Estimated by a model fitted to DFT

Crystal; Theory; Remark; Ideal work of separation [J/m²]
P63/mmc Nb2GaC(0001) grown on Fd-3m LaRh2(111); ML-estimated r2SCAN+rVV10; -; 3.38
Pm-3m AuZn(100) grown on Fd-3m MgAl2O4(110); ML-estimated r2SCAN+rVV10; this method failed a lab check: work of separation; 1.25